compound & functional & remark & result \\
\hline
InAs/In$_{0.1875}$Al$_{0.75}$Ga$_{0.0625}$As heterostructure, (001) orientation, at the in-plane lattice constant of In$_{0.625}$Al$_{0.375}$As & ML-HSE06 with spin–orbit coupling & this method failed a lab check & valence band offset of InAs with respect to In$_{0.1875}$Al$_{0.75}$Ga$_{0.0625}$As 0.37 eV \\
In$_{0.1875}$Al$_{0.25}$Ga$_{0.5625}$N/AlGaN (43.75% Al) heterostructure, (0001) orientation, at the in-plane lattice constant of AlN & ML-HSE06 with spin–orbit coupling & this method failed a lab check & valence band offset of In$_{0.1875}$Al$_{0.25}$Ga$_{0.5625}$N with respect to Al$_{0.4375}$Ga$_{0.5625}$N 0.46 eV \\
Al$_{0.625}$In$_{0.375}$As$_{0.5}$N$_{0.5}$/GaAsP (81.25% P) heterostructure, (001) orientation, at the in-plane lattice constant of AlAs$_{0.5625}$P$_{0.4375}$ & ML-HSE06 with spin–orbit coupling & this method failed a lab check & valence band offset of Al$_{0.625}$In$_{0.375}$As$_{0.5}$N$_{0.5}$ with respect to GaAs$_{0.1875}$P$_{0.8125}$ -0.14 eV \\
In$_{0.5625}$Al$_{0.0625}$Ga$_{0.375}$As/GaSb heterostructure, (001) orientation, at the in-plane lattice constant of In$_{0.875}$Al$_{0.125}$As & ML-HSE06 with spin–orbit coupling & this method failed a lab check & valence band offset of In$_{0.5625}$Al$_{0.0625}$Ga$_{0.375}$As with respect to GaSb -0.59 eV \\
HgMgS (12.5% Hg)/In$_{0.3125}$Al$_{0.6875}$As$_{0.8125}$P$_{0.1875}$ heterostructure, (001) orientation, at the in-plane lattice constant of InP & ML-HSE06 with spin–orbit coupling & this method failed a lab check & valence band offset of Hg$_{0.125}$Mg$_{0.875}$S with respect to In$_{0.3125}$Al$_{0.6875}$As$_{0.8125}$P$_{0.1875}$ -1.59 eV \\
In$_{0.125}$Ga$_{0.875}$As$_{0.125}$Sb$_{0.875}$/AlGaSb (31.25% Al) heterostructure, (001) orientation, at the in-plane lattice constant of AlAs & ML-HSE06 with spin–orbit coupling & this method failed a lab check & valence band offset of In$_{0.125}$Ga$_{0.875}$As$_{0.125}$Sb$_{0.875}$ with respect to Al$_{0.3125}$Ga$_{0.6875}$Sb 0.10 eV \\
ZnMgS (75% Zn)/MgS heterostructure, (001) orientation, at the in-plane lattice constant of Si$_{0.5625}$Ge$_{0.4375}$ & ML-HSE06 with spin–orbit coupling & this method failed a lab check & valence band offset of Zn$_{0.75}$Mg$_{0.25}$S with respect to MgS 0.82 eV \\
Zn$_{0.8125}$Cd$_{0.1875}$S$_{0.625}$Te$_{0.375}$/MgS heterostructure, (110) orientation, at the in-plane lattice constant of InP & ML-HSE06 with spin–orbit coupling & this method failed a lab check & valence band offset of Zn$_{0.8125}$Cd$_{0.1875}$S$_{0.625}$Te$_{0.375}$ with respect to MgS 1.84 eV \\
In0.5Ga0.5P/In0.3125Al0.6875As0.9375P0.0625 on In0.125Ga0.875As(001) & ML-HSE06 with spin–orbit coupling & this method failed a lab check & valence band offset of In$_{0.5}$Ga$_{0.5}$P with respect to In$_{0.3125}$Al$_{0.6875}$As$_{0.9375}$P$_{0.0625}$ -0.14 eV \\
In$_{0.6875}$Al$_{0.125}$Ga$_{0.1875}$As/GaAsSb (62.5% Sb) heterostructure, (001) orientation, at the in-plane lattice constant of InP & ML-HSE06 with spin–orbit coupling & this method failed a lab check & valence band offset of In$_{0.6875}$Al$_{0.125}$Ga$_{0.1875}$As with respect to GaAs$_{0.375}$Sb$_{0.625}$ -0.53 eV \\
AlGaSb (93.75% Al)/AlGaSb (68.75% Al) heterostructure, (001) orientation, at the in-plane lattice constant of InAs & ML-HSE06 with spin–orbit coupling & this method failed a lab check & valence band offset of Al$_{0.9375}$Ga$_{0.0625}$Sb with respect to Al$_{0.6875}$Ga$_{0.3125}$Sb -0.11 eV \\
Zn$_{0.625}$Cd$_{0.375}$S$_{0.375}$Te$_{0.625}$/In$_{0.75}$Al$_{0.25}$As$_{0.75}$Sb$_{0.25}$ heterostructure, (001) orientation, at the in-plane lattice constant of InP & ML-HSE06 with spin–orbit coupling & this method failed a lab check & valence band offset of Zn$_{0.625}$Cd$_{0.375}$S$_{0.375}$Te$_{0.625}$ with respect to In$_{0.75}$Al$_{0.25}$As$_{0.75}$Sb$_{0.25}$ -0.52 eV \\
ZnCdSe (18.75% Zn)/Cd$_{0.1875}$Mg$_{0.8125}$Se$_{0.8125}$Te$_{0.1875}$ heterostructure, (001) orientation, at the in-plane lattice constant of InP & ML-HSE06 with spin–orbit coupling & this method failed a lab check & valence band offset of Zn$_{0.1875}$Cd$_{0.8125}$Se with respect to Cd$_{0.1875}$Mg$_{0.8125}$Se$_{0.8125}$Te$_{0.1875}$ 0.19 eV \\
In$_{0.125}$Al$_{0.5625}$Ga$_{0.3125}$N/AlGaN (25% Al) heterostructure, (0001) orientation, at the in-plane lattice constant of GaN & ML-HSE06 with spin–orbit coupling & this method failed a lab check & valence band offset of In$_{0.125}$Al$_{0.5625}$Ga$_{0.3125}$N with respect to Al$_{0.25}$Ga$_{0.75}$N -0.05 eV \\
GaAsSb (43.75% Sb)/InP heterostructure, (001) orientation, at the in-plane lattice constant of AlAs$_{0.9375}$P$_{0.0625}$ & ML-HSE06 with spin–orbit coupling & this method failed a lab check & valence band offset of GaAs$_{0.5625}$Sb$_{0.4375}$ with respect to InP 0.87 eV \\
InGaAs (37.5% In)/InGaAs (12.5% In) heterostructure, (001) orientation, at the in-plane lattice constant of InP & ML-HSE06 with spin–orbit coupling & this method failed a lab check & valence band offset of In$_{0.375}$Ga$_{0.625}$As with respect to In$_{0.125}$Ga$_{0.875}$As -0.09 eV \\
In$_{0.5}$Al$_{0.5}$As$_{0.75}$Sb$_{0.25}$/HgMgSe (37.5% Hg) heterostructure, (110) orientation, at the in-plane lattice constant of GaSb & ML-HSE06 with spin–orbit coupling & this method failed a lab check & valence band offset of In$_{0.5}$Al$_{0.5}$As$_{0.75}$Sb$_{0.25}$ with respect to Hg$_{0.375}$Mg$_{0.625}$Se 1.07 eV \\
AlGaAs (93.75% Al)/InAlAs (6.25% In) heterostructure, (001) orientation, at the in-plane lattice constant of GaAs & ML-HSE06 with spin–orbit coupling & this method failed a lab check & valence band offset of Al$_{0.9375}$Ga$_{0.0625}$As with respect to In$_{0.0625}$Al$_{0.9375}$As -0.04 eV \\
Si$_{0.625}$Ge$_{0.34375}$Sn$_{0.03125}$/SiSn (6.25% Sn) heterostructure, (001) orientation, at the in-plane lattice constant of Ge & ML-HSE06 with spin–orbit coupling & this method failed a lab check & valence band offset of Si$_{0.625}$Ge$_{0.34375}$Sn$_{0.03125}$ with respect to Si$_{0.9375}$Sn$_{0.0625}$ 0.11 eV \\
In$_{0.4375}$Al$_{0.0625}$Ga$_{0.5}$As/In$_{0.25}$Al$_{0.75}$As$_{0.5625}$Sb$_{0.4375}$ heterostructure, (001) orientation, at the in-plane lattice constant of GaP$_{0.1875}$Sb$_{0.8125}$ & ML-HSE06 with spin–orbit coupling & this method failed a lab check & valence band offset of In$_{0.4375}$Al$_{0.0625}$Ga$_{0.5}$As with respect to In$_{0.25}$Al$_{0.75}$As$_{0.5625}$Sb$_{0.4375}$ 0.04 eV \\
Al0.8125Ga0.1875As0.75Sb0.25/Ge on Al0.5625Ga0.4375As(001) & ML-HSE06 with spin–orbit coupling & this method failed a lab check & valence band offset of Al$_{0.8125}$Ga$_{0.1875}$As$_{0.75}$Sb$_{0.25}$ with respect to Ge -0.65 eV \\
GaAsSb (18.75% Sb)/AlGaAs (93.75% Al) heterostructure, (001) orientation, at the in-plane lattice constant of AlP & ML-HSE06 with spin–orbit coupling & this method failed a lab check & valence band offset of GaAs$_{0.8125}$Sb$_{0.1875}$ with respect to Al$_{0.9375}$Ga$_{0.0625}$As 0.92 eV \\
In$_{0.5}$Ga$_{0.5}$As$_{0.5}$P$_{0.5}$/GaAs heterostructure, (110) orientation, at the in-plane lattice constant of Ge & ML-HSE06 with spin–orbit coupling & this method failed a lab check & valence band offset of In$_{0.5}$Ga$_{0.5}$As$_{0.5}$P$_{0.5}$ with respect to GaAs -0.08 eV \\
InGaAs (31.25% In)/SiGe (56.25% Ge) heterostructure, (001) orientation, at the in-plane lattice constant of InP & ML-HSE06 with spin–orbit coupling & this method failed a lab check & valence band offset of In$_{0.3125}$Ga$_{0.6875}$As with respect to Si$_{0.4375}$Ge$_{0.5625}$ -0.30 eV \\
GaAsP (62.5% P)/Al$_{0.6875}$Ga$_{0.3125}$As$_{0.75}$P$_{0.25}$ heterostructure, (001) orientation, at the in-plane lattice constant of AlAs$_{0.6875}$P$_{0.3125}$ & ML-HSE06 with spin–orbit coupling & this method failed a lab check & valence band offset of GaAs$_{0.375}$P$_{0.625}$ with respect to Al$_{0.6875}$Ga$_{0.3125}$As$_{0.75}$P$_{0.25}$ 0.28 eV \\
AlAsP (6.25% P)/InGaP (93.75% In) heterostructure, (001) orientation, at the in-plane lattice constant of AlAs & ML-HSE06 with spin–orbit coupling & this method failed a lab check & valence band offset of AlAs$_{0.9375}$P$_{0.0625}$ with respect to In$_{0.9375}$Ga$_{0.0625}$P -0.24 eV \\
InN/In$_{0.3125}$Al$_{0.4375}$Ga$_{0.25}$N heterostructure, (0001) orientation, at the in-plane lattice constant of GaN & ML-HSE06 with spin–orbit coupling & this method failed a lab check & valence band offset of InN with respect to In$_{0.3125}$Al$_{0.4375}$Ga$_{0.25}$N 0.72 eV \\
ZnTe/SiGe (25% Ge) heterostructure, (001) orientation, at the in-plane lattice constant of Ge & ML-HSE06 with spin–orbit coupling & this method failed a lab check & valence band offset of ZnTe with respect to Si$_{0.75}$Ge$_{0.25}$ 0.20 eV \\
GeSn (9.375% Sn)/In$_{0.375}$Al$_{0.625}$As$_{0.75}$Sb$_{0.25}$ heterostructure, (001) orientation, at the in-plane lattice constant of In$_{0.625}$Al$_{0.375}$As & ML-HSE06 with spin–orbit coupling & this method failed a lab check & valence band offset of Ge$_{0.90625}$Sn$_{0.09375}$ with respect to In$_{0.375}$Al$_{0.625}$As$_{0.75}$Sb$_{0.25}$ 0.73 eV \\
InGaSb (43.75% In)/In$_{0.5625}$Al$_{0.1875}$Ga$_{0.25}$As$_{0.8125}$Sb$_{0.1875}$ heterostructure, (001) orientation, at the in-plane lattice constant of InAs & ML-HSE06 with spin–orbit coupling & this method failed a lab check & valence band offset of In$_{0.4375}$Ga$_{0.5625}$Sb with respect to In$_{0.5625}$Al$_{0.1875}$Ga$_{0.25}$As$_{0.8125}$Sb$_{0.1875}$ 0.62 eV \\
In0.75Al0.1875Ga0.0625As/In0.375Al0.625Sb on InP(001) & ML-HSE06 with spin–orbit coupling & this method failed a lab check & valence band offset of In$_{0.75}$Al$_{0.1875}$Ga$_{0.0625}$As with respect to In$_{0.375}$Al$_{0.625}$Sb -0.78 eV \\
In0.6875Ga0.3125As0.5625P0.4375/In0.9375Al0.0625As0.1875P0.8125 on InAs(001) & ML-HSE06 with spin–orbit coupling & this method failed a lab check & valence band offset of In$_{0.6875}$Ga$_{0.3125}$As$_{0.5625}$P$_{0.4375}$ with respect to In$_{0.9375}$Al$_{0.0625}$As$_{0.1875}$P$_{0.8125}$ 0.22 eV \\